Machine-learning estimates, not calculations

{"compound": "PaN (100) [Fm3̄m] covered by PrCd (100) [Pm3̄m]", "method": "ML-r²SCAN+rVV10", "work of separation W_sep [J/m²]": 1.84}